# Estimates from a network trained on simulations for known or invented materials

[ML-r2SCAN meta-GGA] B17Co58Hf25 glass (remark: a learned potential made the glass): volumetric mass density = 10.92 g/cm^3
[ML-r²SCAN+rVV10 with HSE06 band edges] film of tetragonal yttrium disilicide (001) on hexagonal cadmium selenide (10-10) (remark: this method failed a lab check): Φ_Bn = 0.14 eV
[ML-r2SCAN meta-GGA] Ca2PtGa3 (space group P63/mmc): shear modulus G = 53 GPa
[ML-r2SCAN meta-GGA] orthorhombic intermetallic WFe2 (space group Immm, No. 71), Fe_W + W_Fe antisite pair, charge: 0: site-exchange energy for two neighboring atoms = 0.23 eV
[ML-r2SCAN meta-GGA] monoclinic chromium rhodium boride Cr3Rh3B2 (space group P2_1, No. 4), (110) facet: meta-GGA (r2SCAN) adsorption energy for *O = -1.48 eV
[ML-r2SCAN meta-GGA] orthorhombic yttrium scandium oxide YScO3 (space group Cmcm, No. 63): predicted energy band gap = 3.37 eV
[ML-r²SCAN with HSE06 band edges] triclinic calcium zirconium oxide CaZr2O5 (space group P-1, No. 2), Mg_O center, at the defect's most favorable μ limit (remark: further charges may be stable): defect formation energy E^f for a mid-gap Fermi level = -0.10 eV
[ML-r2SCAN meta-GGA] hexagonal lithium ruthenium silicide Li2RuSi3 (space group P6_3/mmc, No. 194), (21-30) facet: specific surface energy = 1.11 J m-2
[ML-r²SCAN+rVV10 with HSE06 band edges] Pt(111) on LiTaO3(10−10) (lithium niobate structure): Φ_Bn = 2.26 eV
[ML-r²SCAN with HSE06 band edges] triclinic nickel gallium selenide NiGa2Se4 (space group P1, No. 1), V_Ni center, at the defect's most favorable μ limit (remark: further charges may be stable): defect formation energy E^f for a mid-gap Fermi level = 0.55 eV
[ML-RPBE] Mg17PtAl11 (space group Cm), (110) surface: RPBE-calculated oxygen adsorption energy ΔE_O* = -1.80 eV
[ML-r²SCAN+rVV10 with HSE06 band edges] film of tungsten(100) [Pm-3n] on orthorhombic ZrGeTe4(010) (remark: this method failed a lab check): Φ_Bn = 0.33 eV
[ML-r²SCAN+rVV10 with HSE06 band edges] film of hexagonal dysprosium(10-10) on tetragonal bismuth oxyselenide (112) (remark: this method failed a lab check; 4f levels left out): Φ_Bn = -0.61 eV
[ML-r²SCAN+rVV10] B0.44Sn0.35P0.21O1.885 glass (remark: a learned potential made the glass): volumetric mass density = 3.76 g/cm^3
[ML-r2SCAN meta-GGA] orthorhombic intermetallic SrCu (space group Cmcm, No. 63), (312) facet: WF = 2.58 eV
[ML-r2SCAN meta-GGA] La3Mg7Bi2 (space group R-3m): room-temperature resistivity = 64 μΩ·cm
[ML-PBE0] monoclinic francium zirconium gold oxide Fr2ZrAu2O6 (space group C2/c, No. 15), Ti_Zr center (remark: further charges may be stable): (0/-) CTL above the VBM = 3.13 eV
[ML-r²SCAN+rVV10 with HSE06 band edges] tetragonal strontium molybdate (001) on rhombohedral barium hexafluorotitanate (01-12): valence-band offset (SrMoO4 minus BaTiF6) = 2.12 eV
[ML-HSE06 on a learned potential's paths] cubic Ba4TeS3 (space group P-43m, No. 215), sulfur interstitial migration, path: the easiest: migration barrier E_m = 0.63 eV
[ML-r²SCAN+rVV10] cubic tantalum(111) deposited on orthorhombic disilicon dinitride oxide (100), fit 3 (remark: this method failed a lab check): work of separation (WoS) = 3.43 J m-2
[ML-r2SCAN meta-GGA] Mg3AsP (space group P42/nmc), (101) surface: VBM depth below vacuum = 4.25 eV
[ML-r2SCAN meta-GGA] orthorhombic copper gold arsenide Cu5Au3As (space group Cmcm, No. 63): heat of formation = 0.01 eV per atom
[ML-HSE06 hybrid DFT] orthorhombic silver lead protactinium sulfide AgPb2PaS5 (space group Cmc2_1, No. 36): predicted energy band gap = 1.86 eV
[ML-r²SCAN+rVV10] orthorhombic cesium erbium magnesium telluride CsErMgTe3 (space group Cmcm, No. 63), (131) facet (remark: 4f levels left out): VBM depth below vacuum = 4.86 eV
[ML-HSE06 hybrid DFT] cubic TiP2O7 (space group Pa-3, No. 205): electronic contribution to the dielectric constant = 3.12
[ML-r2SCAN meta-GGA] monoclinic MgZn7Sc4Ti8Nb4O40 (space group P2, No. 3): shear modulus G = 67 GPa
[ML-r2SCAN meta-GGA] V3Ge/c-BN(001) contact: interface energy = 3.42 J m-2
[ML-HSE06 hybrid DFT] triclinic gold vanadium chloride AuVCl6 (space group P-1, No. 2): electronic contribution to the dielectric constant = 4.37
[ML-r2SCAN meta-GGA] crystalline V3ScN4/hafnium silicate (remark: a learned potential made the glass; this method failed a lab check): effective work function = 4.14 eV
[ML-r2SCAN meta-GGA] monoclinic barium silver silicide Ba8Ag2Si (space group Cm, No. 8): plasma frequency = 1.02 eV
[ML-r²SCAN with HSE06's shift] amorphous Hf49Ca40Pt11 oxide (remark: a learned potential made the glass; this method failed a lab check): predicted optical band gap (Tauc) = 4.56 eV
[ML-r2SCAN meta-GGA] cubic MnFeCoGe2IrRu2 (space group F-43m, No. 216): predicted energy band gap = 0.00 eV